Q: What does ML-r2SCAN+rVV10 give for C15H11IO4 (space group Ccc2)?
A: The hole effective mass is 7.5 m₀.

Task: estimate the ML-r2SCAN+rVV10 result for Na3Se4 (space group Pm, monoclinic).
Answer: hole effective mass 1.58 m₀

Task: estimate the ML-r2SCAN+rVV10 result for C12H6N4O2S2 (space group P21/c, monoclinic).
Answer: hole effective mass 4.9 m₀

Task: estimate the ML-DFT-r2SCAN result for AgMg2AlTe4 (space group P21/c).
Answer: hole effective mass 1.18 m₀

Task: estimate the ML-DFT-r2SCAN result for Zr2Ca2RaO7 (space group Imm2, orthorhombic).
Answer: hole effective mass 2.66 m₀

Task: estimate the ML-DFT-r2SCAN result for PbCs2Te2 (space group P21/c, monoclinic).
Answer: hole effective mass 2.49 m₀

Q: What does ML-DFT-r2SCAN give for Bi2Ge3S6 (space group C2/m, monoclinic)?
A: The hole effective mass is 0.43 m₀.

Task: estimate the ML-r2SCAN+rVV10 result for As9H14Cl4 (space group P-1).
Answer: hole effective mass 2.48 m₀

Task: estimate the ML-DFT-r2SCAN result for sodium hydride (NaH) (space group Fm-3m, cubic).
Answer: hole effective mass 1.37 m₀

Task: estimate the ML-DFT-r2SCAN result for Ni2MgF6 (space group P-31m, trigonal).
Answer: hole effective mass 13.3 m₀

Q: What does ML-DFT-r2SCAN give for Cr3Na8O12I2 (space group P1, triclinic)?
A: The hole effective mass is 17.8 m₀.

Task: estimate the ML-DFT-r2SCAN result for InCu2O4 (space group I41/a, tetragonal).
Answer: hole effective mass 5.0 m₀